Estimated by a model fitted to DFT

Crystal & Theory & Remark & Work of separation [J/m²] \\
\hline
AuSn$_{4}$(001) on InBi(001) & surrogate r2SCAN+rVV10 & - & 0.58 \\
Ta$_{3}$B$_{2}$(111) on MgGeAs$_{2}$(110) & surrogate r2SCAN+rVV10 & this method failed a lab check: work of separation & 2.74 \\
Cd(0001) in contact with ScB$_{2}$(10$\bar{1}$1) (aluminium diboride structure) & surrogate r2SCAN+rVV10 & this method has passed no lab check, and failed one on pairs that react & 1.56 \\
Ru$_{4}$Si$_{3}$(001) on NdPO$_{4}$(010) & surrogate r2SCAN+rVV10 & this method failed a lab check: work of separation & 0.91 \\
VRh$_{3}$(100) on Ti$_{6}$Ge$_{5}$(010) & surrogate r2SCAN+rVV10 & - & 4.36 \\
KGa$_{3}$(112) on CaHCl(001) & surrogate r2SCAN+rVV10 & - & 0.26 \\
LaPb$_{3}$(110) on OsSi(110) & surrogate r2SCAN+rVV10 & this method failed a lab check: work of separation & 2.74 \\
Fm-3m NbN(100) on P-3m1 Sc2C(10-10) & surrogate r2SCAN+rVV10 & - & 2.8 \\
I41/amd Mo2N(100) on I41md NbP(103) & surrogate r2SCAN+rVV10 & - & 3.04 \\
NaMgAs(001) on Ca$_{2}$AsI(10$\bar{1}$4) & surrogate r2SCAN+rVV10 & - & 0.72 \\
NdPt$_{2}$(110) on Ga$_{2}$Se$_{3}$(010) & surrogate r2SCAN+rVV10 & this method failed a lab check: work of separation & 1.77 \\
Zn$_{2}$SnO$_{4}$(001) [spinel (100)] on KMgH$_{3}$(100) & surrogate r2SCAN+rVV10 & - & 0.97 \\
Te$_{2}$O$_{5}$(001) on Al$_{4}$CO$_{4}$(110) & surrogate r2SCAN+rVV10 & - & 1.4 \\
Pt(100) on AuSn(10$\bar{1}$1) & surrogate r2SCAN+rVV10 & - & 3.36 \\
Imm2 Cu2GeTe3(121) on I4/mcm W5Si3(101) & surrogate r2SCAN+rVV10 & - & 2.51 \\
Cr$_{2}$O$_{3}$(0001) on AlSb(111)B & surrogate r2SCAN+rVV10 & - & 2.05 \\